Machine-learning estimates, not calculations

According to ML-HSE, the manganese–phosphorus complex (Mn_Ga–P_N) in GaN (gallium mononitride) (remark: shallow levels aren't counted) has a (0/−) charge transition level above the VBM of 2.12 eV.